Compound; Space group; Method; Result
ZrB₂ (zirconium boride); P6/mmm; ML-r²SCAN, quasi-harmonic to first order; αV/3 at room temperature (r2SCAN) 5 10⁻⁶/K
SrHoGaCo₂Ge₅; P3̄m1; ML-r²SCAN, quasi-harmonic to first order; αV/3 at room temperature (r2SCAN) 12 10⁻⁶/K
ordered Ca₆Mo₀.₅W₁.₅S₃O₉; P1; ML-r²SCAN, quasi-harmonic to first order; αV/3 at room temperature (r2SCAN) 11 10⁻⁶/K
Ba₇ZnMoO₁₂ (barium zinc molybdenum oxide); P2₁/m; ML-r2SCAN; direction-averaged coefficient of linear thermal expansion (CLTE) at room temperature 14 10⁻⁶/K
Ca₂Rh₅B₄ (calcium rhodium boride); Fmmm; ML-r2SCAN; direction-averaged coefficient of linear thermal expansion (CLTE) at room temperature 8 10⁻⁶/K
PtCu9Au2; P4/mmm; ML-r2SCAN; direction-averaged coefficient of linear thermal expansion (CLTE) at room temperature 14 10⁻⁶/K
Y₆MnCoTe₂ (yttrium manganese cobalt telluride); Pca2₁; ML-r²SCAN+rVV10, quasi-harmonic to first order; αV/3 at room temperature (r2SCAN) 12 10⁻⁶/K
Sr-Zn-Ga compound Sr₂Zn₅Ga₃; P4mm; ML-r²SCAN, quasi-harmonic to first order; αV/3 at room temperature (r2SCAN) 19 10⁻⁶/K
Y₃ScO₆ (yttrium scandium oxide); R3; ML-r2SCAN; direction-averaged coefficient of linear thermal expansion (CLTE) at room temperature 7 10⁻⁶/K
Gd-Ir-Al compound GdIrAl₂; Cmcm; ML-r²SCAN, quasi-harmonic to first order; αV/3 at room temperature (r2SCAN) 9 10⁻⁶/K
TiNiB (titanium nickel boride); Cmcm; ML-r²SCAN, quasi-harmonic to first order; αV/3 at room temperature (r2SCAN) 8 10⁻⁶/K
Si₃P₄; P31c; ML-r2SCAN; direction-averaged coefficient of linear thermal expansion (CLTE) at room temperature 4 10⁻⁶/K
SnSO4; P4212; ML-r²SCAN, quasi-harmonic to first order; αV/3 at room temperature (r2SCAN) 22 10⁻⁶/K
In₂W₂N₃ (indium tungsten nitride); Cmmm; ML-r²SCAN, quasi-harmonic to first order; αV/3 at room temperature (r2SCAN) 9 10⁻⁶/K
La₂Mn₂O₇ (lanthanum manganese oxide); Fd3̄m; ML-r²SCAN, quasi-harmonic to first order; αV/3 at room temperature (r2SCAN) 9 10⁻⁶/K
CsK(OH)2; P21; ML-r2SCAN; direction-averaged coefficient of linear thermal expansion (CLTE) at room temperature 32 10⁻⁶/K
Tm₂PdS₅ (thulium palladium sulfide); Pbca; ML-r²SCAN+rVV10; direction-averaged coefficient of linear thermal expansion (CLTE) at room temperature 10 10⁻⁶/K
LaMn3AlN4; P-1; ML-r²SCAN, quasi-harmonic to first order; αV/3 at room temperature (r2SCAN) 8 10⁻⁶/K
PtGe (platinum germanide); Pnma; ML-r2SCAN; direction-averaged coefficient of linear thermal expansion (CLTE) at room temperature 12 10⁻⁶/K
SnO (tin oxide); Pnma; ML-r²SCAN+rVV10; direction-averaged coefficient of linear thermal expansion (CLTE) at room temperature 15 10⁻⁶/K
Cr-Cu compound CrCu; P4/mmm; ML-r2SCAN; direction-averaged coefficient of linear thermal expansion (CLTE) at room temperature 14 10⁻⁶/K
Co₃Si₂ (cobalt silicide); I4̄2d; ML-r²SCAN, quasi-harmonic to first order; αV/3 at room temperature (r2SCAN) 10 10⁻⁶/K
RhSi; Pnma; ML-r²SCAN, quasi-harmonic to first order; αV/3 at room temperature (r2SCAN) 9 10⁻⁶/K
Zr₂Cl (zirconium chloride); P3̄m1; ML-r²SCAN, quasi-harmonic to first order; αV/3 at room temperature (r2SCAN) 13 10⁻⁶/K